Machine-learning estimates, not calculations

formula, space group, system, functional, remark, result
polar orthorhombic HfO2, -, "complex of a cobalt atom at an interstitial site and an extra, interstitial nitrogen atom", ML-predicted HSE06, shallow levels aren't counted, transition level above valence band (0/-1) 4.58 eV
rhombohedral LaAlO3, -, nearest-neighbor pair of tin in place of one lanthanum atom and silver in place of one lanthanum atom, estimated HSE06, -, Fermi-level-dependent binding energy at the conduction band's bottom 0.05 eV
wurtzite GaN, -, nearest-neighbor pair of a gallium atom at an interstitial site and a C_i interstitial, estimated HSE06, -, "energy lowering upon pairing, C_i(0) + Ga_i(+1) → C_i–Ga_i(+1) 2.34 eV"
h-BN, P63/mmc, complex of one Ag atom in place of a host B atom and Sc substituting for B at nearest-neighbour separation, ML-estimated HSE06, -, "complex binding energy, Ag_B(+1) + Sc_B(0) → Ag_B–Sc_B(+1) 1.12 eV"
4H-SiC, -, substitutional Ge on the Si sublattice next to a Zn_Si substitution, estimated HSE06, -, binding energy (positive if they attract) (Fermi level at mid-gap) -0.08 eV
bulk 2H-MoS2, -, Se substituting for S paired with interstitial Co at nearest-neighbour distance, ML-HSE06, -, binding energy when E_F lies at the conduction band's bottom -0.07 eV
CaF2, Fm-3m, "Sc migration by the interstitial mechanism, fluorite-type, charge +1", estimated HSE06, -, migration barrier 1.67 eV
HfZrO4, Pc, "Si_Hf-K_i pair, an ordered alloy", ML-HSE06, -, binding energy (positive if they attract) (between neutral defects) 1.36 eV
diamond-cubic Ge, Fd-3m, Zn on Ge's site next to interstitial Co, ML-predicted HSE06, -, Fermi-level-dependent binding energy at the valence band's top 0.77 eV
tetragonal rutile SnO2, -, substitutional In on the Sn site and one Mg atom in place of a host Sn atom on neighbouring sites, ML-HSE06, shallow levels aren't counted, thermodynamic -1/-2 level above the valence band 1.52 eV
InGaZnO4, P2/m, "1NN complex of substitutional Ge on the In site with a single Cr interstitial, an ordered alloy", estimated HSE06, -, binding energy (Fermi level at mid-gap) -0.44 eV
WC-type tantalum mononitride, P-6m2, diffusion of nitrogen-site vanadium via nitrogen vacancies, estimated r2SCAN meta-GGA, -, migration barrier 4.73 eV
cuprite Cu2O, -, As on Cu's site next to Sc on Cu's site, ML-HSE06, -, "complex binding energy, As_Cu(0) + Sc_Cu(+1) → As_Cu–Sc_Cu(+1) 0.46 eV"
silicon, -, Na atom at an interstitial site beside N substituting for Si, ML-estimated HSE06, shallow levels aren't counted, transition level for +1/0 relative to the VBM 0.07 eV
2H-WS2, P63/mmc, Se on S's site next to interstitial Cr, ML-predicted HSE06, -, "energy lowering upon pairing, Se_S(0) + Cr_i(+1) → Se_S–Cr_i(+1) -0.01 eV"
wurtzite ZnO, -, nearest-neighbor pair of a Li interstitial and I on the O site, ML-estimated HSE06, -, binding energy with the Fermi level at the valence band's top -0.34 eV
beta-Ga2O3, -, nearest-neighbour configuration of one O atom in an interstitial position and Te at a site normally held by O, estimated HSE06, -, defect-pair binding energy for Te_O(+2) + O_i(+1) → Te_O–O_i(+3) 1.04 eV
diamond, -, one F atom in an interstitial position immediately neighbouring Se at a site normally held by C, ML-predicted HSE06, shallow levels aren't counted, +1/0 charge-state transition energy above the VBM 3.57 eV
monoclinic ZrO2, -, nearest-neighbour pair of one Sn atom in place of a host Zr atom and Cl at a site normally held by O, ML-estimated HSE06, shallow levels aren't counted, transition level above valence band (+4/+3) 0.01 eV
zinc-blende AlAs, -, carbon on the aluminum site next to cadmium on the aluminum site, ML-predicted HSE06, -, binding energy for C_Al(-1) + Cd_Al(-1) → C_Al–Cd_Al(-2) 0.01 eV
α-quartz SiO2, -, complex of an interstitial Cu atom and a single Sc atom replacing Si at nearest-neighbour separation, surrogate HSE06, -, binding energy associated with Sc_Si(-1) + Cu_i(-1) → Sc_Si–Cu_i(-2) -0.11 eV
In2O3, -, "Mo_i in charge state +4, bixbyite", ML-HSE06, -, energy barrier for diffusion (excluding formation) 1.7 eV
zinc-blende ZnS, -, Ta_int carrying total charge +2, ML-HSE06, -, migration barrier 1.2 eV
GaSb, F-43m, "migration of interstitial Mn, zinc-blende, charge +1", ML-predicted r2SCAN, -, kinetic barrier to long-range diffusion 0.6 eV
ZnTe, F-43m, F on Te's site next to interstitial H, estimated HSE06, shallow levels aren't counted, ε(+2/0) above the valence band maximum 0.65 eV
α-Al2O3, R-3c, Nb on Al's site next to a vacancy of O, ML-predicted HSE06, -, "energy lowering upon pairing, Nb_Al(-2) + v_O(0) → Nb_Al–v_O(-2) 2.74 eV"
hexagonal GeO2, -, "B_Ge substitution paired with an extra, interstitial hydrogen atom", surrogate HSE06, shallow levels aren't counted, (+1/0) level measured from the valence band maximum 0.57 eV
CuAu-type InGaAs2, -, "Cd on In's site next to La on Ga's site, an ordered alloy", ML-HSE06, -, binding energy for Cd_In(-1) + La_Ga(0) → Cd_In–La_Ga(-1) 0.02 eV
wurtzite AlN, -, first-neighbour pair formed by Mg occupying one Al site and P at a site normally held by N, estimated HSE06, -, "complex binding energy, Mg_Al(0) + P_N(+2) → Mg_Al–P_N(+2) 1.72 eV"
rhombohedral LiTaO3, -, "mobile interstitial Ga, q = +1", ML-predicted r2SCAN, -, migration energy 0.94 eV
ZnSe, F-43m, "Y_Zn-V_Zn pair [-1], zinc-blende", ML-estimated r2SCAN, -, hopping barrier for long-range diffusion 1.6 eV
2H-WSe2, P63/mmc, first-neighbour pair formed by F occupying one Se site and interstitial Li, ML-HSE06, shallow levels aren't counted, +2/+1 level below the conduction band minimum 1.01 eV